| formula | symmetry | method | bulk modulus [GPa] |
|---|---|---|---|
| CoNiBeSi | P4/nmm | ML-r2SCAN | 220 |